Machine-learned estimates follow: all values approximate what the named method would give, and none is a calculation or measurement. Some random noise has been added.

The ML-predicted HSE06 Eb (> 0 is attractive) for neutral pair from neutral constituents for a pair made of vanadium at the Si position and N at the O position in alpha-quartz SiO2 is about 5.2 eV.
Applied to the N_i-Nb_Al complex in alpha-alumina, ML-predicted HSE06 gives the binding energy Eb (neutral defects, positive if bound) as about 6.3 eV.
Next is one calcium atom in place of a host W atom in the first coordination shell of the Cl_Se substitutional defect in WSe2 monolayer, where ML-predicted HSE06 puts the pair dissociation energy (energy needed to split the neutral pair into isolated neutral defects) at about 2.0 eV.
The value we adopt for the ML-predicted HSE06 binding energy for neutral defects (positive if bound) of a defect pair of an O atom occupying a F lattice site and a Sb atom occupying a Ca lattice site in cubic CaF2 is 6.1 eV.
Within ML-predicted HSE06, the pair binding energy (positive means attraction) for neutral pair from neutral constituents for Nb on La's site next to Nb on La's site in hexagonal La2O3 (P-3m1) comes to -0.04 eV.
As for a bromine atom occupying an oxygen lattice site complexed with a ruthenium atom occupying a scandium lattice site in cubic scandia, the binding energy Eb for neutral defects (positive = bound) with ML-predicted HSE06 comes out at 1.1 eV.
ML-predicted HSE06 puts the binding energy for neutral pair from neutral constituents (positive means attraction) for the V_Te–C_Te center in zinc telluride at about 2.4 eV.
[ML-predicted HSE06] The binding energy (neutral pair from neutral constituents, energy cost of separating the pair) for a Zn–S defect pair (Zn_Al–S_O) in theta-Al2O3 is 1.3 eV.
